ML estimates:

Within ML-r²SCAN, PtCr6ScTe12(10-11) [P-31m] is found to have an E_surf of 0.48 J/m2.

Within ML-r2SCAN+rVV10, non-crystalline Ti0.72Ge0.2B0.08O1.96 (remark: a learned potential made the glass) is found to have an energy of formation of -2.91 eV atom⁻¹.

Within an ML model of a dielectric-dependent hybrid + SOC, the lead zirconate/Sr0.5Ba0.5ZrO3 heterojunction on SrZrO3(001) (remark: this method failed a lab check) is found to have a conduction-band edge of Ba0.5Sr0.5ZrO3 above that of PbZrO3 of 0.91 eV.

Within ML-r²SCAN, palladium monosilicide on zirconia (remark: a learned potential made the glass) is found to have an unrelaxed interfacial separation energy per unit area of 1.62 J/m2.

4H-SiC with a Ge0.8Sm0.2O1.9 overlayer was studied in ML-r2SCAN with hybrid band edges (remark: a learned potential made the glass; this method failed a lab check; 4f levels left out), where its CBO (Ge0.8Sm0.2O1.9 relative to 4H-SiC) equals 0.08 eV.

Pr2(C2O4)(HVO3)2·4H2O [P-1] was studied in ML-r²SCAN, where its bulk elastic modulus equals 48.9 GPa.

Pd3Pb/boron arsenide (001) was studied in ML-r2SCAN with HSE06 band edges (remark: this method failed a lab check), where its electron barrier height equals 1.43 eV.

Within ML-r²SCAN, Sn12Au4La(301) [Im-3] is found to have a work function Φ of 4.23 eV.

ordered Zn1.8Cd1.2P2O8 [P2_12_12] was studied in ML-r²SCAN, where its formation enthalpy equals -2.07 eV atom⁻¹.

Sr7MgSc17In7Pd32 [R-3m] was studied in ML-r²SCAN, where its bulk elastic modulus equals 90 GPa.

Within ML-r2SCAN+rVV10, TbKFr2F6 [Fm-3m] is found to have an electron effective mass m* of 0.44 m_0.

Ga4SiSe4 [I-4] was studied in ML-HSEsol, where its ε_inf equals 8.1.

Within ML-r2SCAN and r2SCAN+rVV10, orthorhombic inverse perovskite Sr3SiO is found to have a total (electronic + ionic) dielectric constant of 26.6.

Within ML-r²SCAN, VMn3Se6(10-11) [R-3] is found to have an E_surf of 0.41 J/m2.

non-crystalline B0.83P0.17 was studied in ML-r²SCAN (remark: a learned potential made the glass), where its dens. equals 4.41 g/cm^3.

Within ML-r2SCAN+rVV10 with HSE06 band edges, molybdenum diselenide monolayer contacted by rhodium(110) (remark: this method failed a lab check) is found to have an electron barrier height of 0.87 eV.

Al2GaCu2Ba(151) [Cmcm] was studied in ML-r²SCAN, where its E_surf equals 1.01 J/m2.

non-crystalline AlBSiZrOxNy (Al:B:Si:Zr = 44:35:11:10, O:N = 19:81) was studied in ML-r2SCAN+rVV10 (remark: a learned potential made the glass), where its Young's modulus equals 187 GPa.

Within ML-HSE, NaCs2As3O9(010) [P2_1/c] (from the bulk band edges) is found to have a valence band maximum below the vacuum level of 8.02 eV.

Within ML-r²SCAN, non-crystalline Ge–C–H (57 at.% Ge, 16 at.% C and 27 at.% H, ρ = 1.436 g/cm³) (remark: a learned potential made the glass) is found to have a static relative permittivity ε_r of 12.7.

A neutral Pt vacancy in NbPtIn [P63/mmc] (Pt-rich) was studied in ML-r²SCAN, where its formation enthalpy equals 2.07 eV.

molybdenum ditelluride monolayer contacted by tantalum diselenide was studied in ML-r2SCAN+rVV10, where its unrelaxed separation energy per unit area equals 0.34 J/m2.

The V_Ca defect in HgCaSeF [Pmma] was studied in ML-HSE (remark: further charges may be stable), where its acceptor level (0/-) above E_v equals 0.23 eV.

Within ML-r2SCAN+U+rVV10, MgPO3F·2H2O [P-1] (remark: without LO-TO splitting) is found to have an ω_max(Γ) of 3683 cm-1.